ML estimates for real and hypothetical materials

ML-r2SCAN meta-GGA gives Hf4C2OsAs (P-6m2) a longitudinal wave speed c_L of 5.05 km s⁻¹.

ML-r2SCAN meta-GGA gives CuTi6Te2 (P-62m) a longitudinal wave speed c_L of 5.68 km s⁻¹.

ML-r2SCAN meta-GGA gives LaCo3Al2 (P6/mmm) a longitudinal wave speed c_L of 5.25 km s⁻¹.

ML-r2SCAN meta-GGA predicts that Ti2GePt (P4/mmm) has a longitudinal wave speed c_L of 5.14 km s⁻¹.

ML-r2SCAN meta-GGA predicts that Zr2V2H2IrPd (P-4m2) has a longitudinal wave speed c_L of 5.28 km s⁻¹.

ML-r2SCAN meta-GGA predicts that CaMnIrGe2 (I-4m2) has a longitudinal wave speed c_L of 4.71 km s⁻¹.

ML-r2SCAN meta-GGA gives Pt4NiAs (I422) a longitudinal wave speed c_L of 4.05 km s⁻¹.

ML-r2SCAN meta-GGA predicts that RhLiK2H6 (P-3m1) has a longitudinal wave speed c_L of 3.95 km s⁻¹.

ML-r2SCAN meta-GGA gives GaNiBi3S7 (P63) a longitudinal wave speed c_L of 3.43 km s⁻¹.

ML-r2SCAN meta-GGA gives NbGa18Sn3Pt3Au2 (Cm) a longitudinal wave speed c_L of 3.91 km s⁻¹.

ML-r2SCAN meta-GGA predicts that Pt4Ho3Ca3 (Amm2) has a longitudinal wave speed c_L of 3.33 km s⁻¹.

ML-r2SCAN meta-GGA gives Au4Zr3Mg4Hf (Cm) a longitudinal wave speed c_L of 4.12 km s⁻¹.